Estimates, from a fitted model

For each compound: ML-estimated band gap [eV]; ML-estimated shear modulus G [GPa]; ML-estimated formation enthalpy [eV per atom]; ML-estimated bulk modulus B [GPa]
WIn2N4 is 1.9 54 -0.18 144
Co0.95Ni0.05As3 is 0.34 89 -0.25 127
MnTm2S4 is 2.6 27.3 -1.95 74
Sr0.8Ca0.2CdAs2O7 (P-1) is 4.1 33.9 -1.94 77
OSe3Si2 is 3.3 13.1 -1.12 19.7
RuCrCaO6 is 0.62 39.3 -1.92 91
In2SiPbSe6 is 1.8 15.9 -0.58 32.4
HgAsSe3 is 1.6 13.9 -0.16 29.8
GeMgAg2Se4 is 1.9 14.4 -0.54 48.6
RbSbO2 is 3.0 13.4 -1.65 26.0
Ga3InAs4 is 1.1 40.0 -0.37 69
KNb0.04Ta0.96O3 (Pm-3m) is 3.5 122 -2.93 187
YRbSe2 is 3.2 24.2 -2.00 39.3
Ni4V6N12O is 0.59 80 -0.60 168
K0.4Rb0.6LaTiO4 is 4.1 51 -3.26 91
Sr3SiSb2Se8 is 1.4 17.2 -1.17 35.1